Estimates, from a fitted model

compound | ML-estimated band-gap energy [eV]
Ge$_{1.01}$In$_{0.01}$Ga$_{0.0075}$Al$_{0.0025}$Te, 0.71
CsBiP$_{2}$Se$_{6}$ [#163], 1.59
Na$_{4}$Ca$_{7}$As$_{6}$O$_{24}$ [#8], 5.06
Al$_{1.7}$In$_{0.3}$O$_{3}$, 6.15
SrPr$_{4}$Hf$_{4}$Nb$_{2}$O$_{20}$, 3.85
RuS$_{1.9208}$Se$_{0.0392}$, 1.37
AgAl$_{0.38}$Tb$_{0.62}$Te$_{2}$, 1.21
Cd$_{4}$ZnAl$_{2}$Te$_{8}$, 2.00
KZrLiSe$_{3}$, 1.69
Li$_{2.7}$Na$_{0.3}$N, 2.22
Rb$_{3}$Sm(AsSe$_{4}$)$_{2}$, 1.64
Sr(GaSe$_{2}$)$_{2}$, 2.93
Li$_{1.88}$Yb$_{0.12}$C$_{2}$, 2.42
RbSb$_{0.8}$Bi$_{0.2}$P$_{2}$S$_{6}$, 2.58
Rb$_{4}$Ta$_{2}$O$_{11}$, 4.46
Ba$_{3}$Eu$_{2.4}$Bi$_{0.6}$Se$_{8}$, 1.17